tetragonal Mg₄Mn₃Ga₃ (space group I422)
functional: ML-r²SCAN
resistivity times mean free path: 28 ×10⁻¹⁶ Ω m²

orthorhombic Ag₈Rh₄Ga (space group Pmm2)
functional: ML-r²SCAN
resistivity times mean free path: 16 ×10⁻¹⁶ Ω m²

orthorhombic Hf₂TaFe₃ (space group Cmmm)
functional: ML-r²SCAN
resistivity times mean free path: 16 ×10⁻¹⁶ Ω m²

monoclinic LaCa₃Tl₂ (space group C2/m)
functional: ML-r²SCAN
resistivity times mean free path: 44 ×10⁻¹⁶ Ω m²

ScHfN2 (space group P-3m1)
functional: ML-r²SCAN
resistivity times mean free path: 12 ×10⁻¹⁶ Ω m²

orthorhombic AlTi₆Ga₆ (space group Immm)
functional: ML-r²SCAN
resistivity times mean free path: 25 ×10⁻¹⁶ Ω m²

ZrFeP (space group P4/nmm)
functional: ML-r²SCAN
resistivity times mean free path: 31 ×10⁻¹⁶ Ω m²

tetragonal YPt₂Mg (space group I4/mmm)
functional: ML-r²SCAN
resistivity times mean free path: 14 ×10⁻¹⁶ Ω m²